Approximate values from a learned model for known or invented materials.

ML-r2SCAN+rVV10 with HSE06 band edges run on Cu(111) contact on XeF4(100) (remark: this method failed a lab check) finished: n-type SBH = 1.69 eV